Estimates for ideal, clean interfaces

According to ML-estimated r2SCAN+rVV10, I-42d AgGaS2(110) on P21/c NdPO4(010) has a work of separation of 0.69 J/m².

According to ML-estimated r2SCAN+rVV10, Cr3C2 (001) grown on CdF2 (110) (remark: this method failed a lab check: work of separation) has a work of separation of 1.87 J/m².

According to ML-estimated r2SCAN+rVV10, Nb (110) grown on SrNb2O6 (101) (remark: this method failed a lab check: work of separation) has a work of separation of 2.21 J/m².

According to ML-estimated r2SCAN+rVV10, Ir3Ge7 (100) grown on LaMg2 (100) has a work of separation of 2.79 J/m².

According to ML-estimated r2SCAN+rVV10, ScB2 (0001) grown on BaO (100) (remark: this method failed a lab check: work of separation) has a work of separation of 0.94 J/m².

At the ML-estimated r2SCAN+rVV10 level, Ag (001)/ZnO (11−20) (wurtzite type) (remark: this method failed a lab check: a work of adhesion's change between two substrates) shows a work of separation of 1.04 J/m².

At the ML-estimated r2SCAN+rVV10 level, Nb3Si2 (110) grown on ScPt3 (110) shows a work of separation of 5.36 J/m².

According to ML-estimated r2SCAN+rVV10, R-3m MoB2(10-11) on Pmmn RuB2(001) has a work of separation of 4.31 J/m².